Estimates for ideal, clean interfaces

estimated r²SCAN+rVV10 gives P63/mmc Tm(10-10) on P4/nmm LaCuOS(001) (remark: this method failed a lab check: work of separation) a work of separation per unit area of 3.02 J m-2.